Neural-network predictions for possibly hypothetical materials (not first-principles results):

compound	space group	case	functional	valence band maximum below the vacuum level [eV]
(101)-oriented Sr3SiO5 surface	I4/mcm, #140	from the bulk band edges	ML-r²SCAN	4.9
(130)-oriented Co(BF4)F surface	C2/c, #15	from the bulk band edges	ML-HSE06	8.7
(100)-oriented BaY2S4 surface	Pnma, #62	from the bulk band edges	ML-HSE06	4.9
(001)-oriented Zn2Bi2O2Se3 surface	C2/m, #12	from the bulk band edges	ML-r2SCAN+rVV10	5.3
C12H14N8S2	C2/c	(312) surface, from the bulk band edges	ML-r²SCAN	5.9
(100)-oriented CdZn3Se4 surface	P-4m2, #115	from the bulk band edges	ML-r2SCAN+rVV10	5.9
(001)-oriented Ba3Mo2O7 surface	Fmmm, #69	from the bulk band edges	ML-r²SCAN	1.7
(011)-oriented KBa2PaS5 surface	Immm, #71	from the bulk band edges	ML-HSE06	5.1